Estimates for ideal, clean interfaces

P42/mnm Ti2N(110) on Fm-3m Pt(110) by ML-predicted r2SCAN+rVV10 -> interfacial work of separation 6.76 J/m²